Surrogate-model predictions

With ML-r2SCAN+rVV10, we obtain for Pm-3m TaIr3(100) on a Fm-3m LiF(100) substrate (remark: this method failed a lab check: work of separation) a work of separation of 1.01 J/m².
With ML-r2SCAN+rVV10, we obtain for R-3m Pt3Te4(0001) on a Fm-3m Ir(111) substrate a work of separation of 2.05 J/m².
With ML-r2SCAN+rVV10, we obtain for Pnma Cr3C(001) on a Pm-3m YPt3(100) substrate a work of separation of 5.25 J/m².
With ML-r2SCAN+rVV10, we obtain for P2/c InNbO4(110) on a Pnnm CaCl2(110) substrate a work of separation of 0.53 J/m².
With ML-r2SCAN+rVV10, we obtain for P3112 V6C5(0001) on an Im-3m W(111) substrate a work of separation of 5.03 J/m².
Calculations on Fm-3m CaS(100) on a R-3m NaErS2(0001) substrate with ML-r2SCAN+rVV10 yield a work of separation of 0.34 J/m².
With ML-r2SCAN+rVV10, we obtain for Fm-3m Au(110) on a Fd-3m HfW2(110) substrate a work of separation of 4.37 J/m².
With ML-r2SCAN+rVV10, we obtain for P6/mmm TaB2(0001) on an I41md NbAs(101) substrate a work of separation of 4.21 J/m².
Calculations on Ag(001) on MgWO4(010) (wolframite structure) with ML-r2SCAN+rVV10 (remark: this method failed a lab check: a work of adhesion's change between two substrates) yield a work of separation of 0.58 J/m².
With ML-r2SCAN+rVV10, we obtain for Fm-3m Pt(100) on an I-4 Ni3P(110) substrate a work of separation of 3.55 J/m².
With ML-r2SCAN+rVV10, we obtain for F-43m ZnSe(110) on an I-42d ZnGeAs2(101) substrate a work of separation of 0.65 J/m².
With ML-r2SCAN+rVV10, we obtain for Pm-3m CoGa(110) on a R32 Ni3S2(10-11) substrate a work of separation of 1.97 J/m².
With ML-r2SCAN+rVV10, we obtain for P42/ncm AuI(001) on a Fm-3m NaCl(100) substrate a work of separation of 0.17 J/m².
Calculations on P21/m ZrTe3(001) on I41/amd YSi2(101) with ML-r2SCAN+rVV10 yield a work of separation of 0.99 J/m².
With ML-r2SCAN+rVV10, we obtain for Fm-3m Au(100) on an Immm Ti3B4(001) substrate a work of separation of 3.32 J/m².
Calculations on Im-3m Fe(100) on a F-43m CuBr(100) substrate with ML-r2SCAN+rVV10 (remark: this method failed a lab check: work of separation) yield a work of separation of 1.37 J/m².
With ML-r2SCAN+rVV10, we obtain for Pm-3m ScAl3(111) on a Pnma Ni3B(010) substrate a work of separation of 4.61 J/m².
With ML-r2SCAN+rVV10, we obtain for R-3m KSmS2(0001) on Cmcm CaPtO3(010) a work of separation of 1.62 J/m².
Calculations on I4/mmm HfH2(101) on a R-3m RbSmO2(10-14) substrate with ML-r2SCAN+rVV10 (remark: this method failed a lab check: work of separation) yield a work of separation of 0.77 J/m².
Calculations on Pmn21 WTe2(001) on a R-3m PtCoO2(01-12) substrate with ML-r2SCAN+rVV10 yield a work of separation of 0.73 J/m².
With ML-r2SCAN+rVV10, we obtain for P4/nmm BaHCl(001) on a P-421m BaS3(001) substrate a work of separation of 0.24 J/m².
With ML-r2SCAN+rVV10, we obtain for Im-3m Ta(110) on a Pmmn TaNi3(010) substrate a work of separation of 5.23 J/m².
With ML-r2SCAN+rVV10, we obtain for P31c Ge3N4(10-10) on a R-3m NaHF2(01-12) substrate a work of separation of 0.97 J/m².
With ML-r2SCAN+rVV10, we obtain for Fm-3m K2Te(110) on F-43m TiPtGe(110) a work of separation of 1.09 J/m².